Machine-learning estimates, not calculations

cubic Sc3InN(100)/orthorhombic Cu2ZnSiS4(110) stack by surrogate r2SCAN+rVV10 (remark: this method failed a lab check: work of separation) -> work of separation (WoS) 1.24 J m⁻²
L12 NbRh3(100)/rhombohedral NdAlO3(01-12) stack by surrogate r2SCAN+rVV10 (remark: this method failed a lab check: work of separation) -> work of separation (WoS) 1.98 J m⁻²
SrMoO4(001) (scheelite type) with a K(110) overlayer by surrogate r2SCAN+rVV10 (remark: this method failed a lab check: a work of adhesion's change between two substrates) -> interfacial cleavage energy 0.52 J m⁻²
hexagonal Ru(10-11)/CsCl-type ErMg(110) stack by surrogate r2SCAN+rVV10 -> work of separation (WoS) 4.12 J m⁻²
α-GaF3(10-14)/cubic ZnSe(110) stack by surrogate r2SCAN+rVV10 -> work of separation (WoS) 0.68 J m⁻²
I4/mcm Cr5B3(101) on Im-3m K(110) by surrogate r2SCAN+rVV10 -> work of separation (WoS) 1.35 J m⁻²
Fm-3m Au(100) on F-43m TaRuSb(110) by surrogate r2SCAN+rVV10 (remark: this method failed a lab check: work of separation) -> work of separation (WoS) 2.83 J m⁻²
face-centered cubic Ac(110)/cubic BaSnO3(110) stack by surrogate r2SCAN+rVV10 (remark: this method failed a lab check: work of separation) -> work of separation (WoS) 3.16 J m⁻²
tetragonal Nb5Si3(100)/rhombohedral MgCN2(01-12) stack by surrogate r2SCAN+rVV10 (remark: this method failed a lab check: work of separation) -> work of separation (WoS) 1.18 J m⁻²
tetragonal LaCuOSe(101)/orthorhombic SiS2(100) stack by surrogate r2SCAN+rVV10 -> work of separation (WoS) 0.26 J m⁻²
hexagonal Mg(10-11)/monoclinic SrBi2O4(100) stack by surrogate r2SCAN+rVV10 (remark: this method failed a lab check: work of separation) -> work of separation (WoS) 0.43 J m⁻²
CrB-type NiB(111)/rhombohedral SmSI(0001) stack by surrogate r2SCAN+rVV10 (remark: this method failed a lab check: work of separation) -> work of separation (WoS) 0.27 J m⁻²
rhombohedral PtTe(0001)/orthorhombic Sr2Sn(101) stack by surrogate r2SCAN+rVV10 (remark: this method failed a lab check: work of separation) -> work of separation (WoS) 1.32 J m⁻²
hexagonal V2AlC(0001)/orthorhombic Pd2B(010) stack by surrogate r2SCAN+rVV10 -> work of separation (WoS) 4.03 J m⁻²
P42/mnm TaO2(100) on Fm-3m Th(100) by surrogate r2SCAN+rVV10 -> work of separation (WoS) 1.94 J m⁻²
cubic LaMg(100)/AlB2-type YbSi2(11-21) stack by surrogate r2SCAN+rVV10 -> work of separation (WoS) 2.51 J m⁻²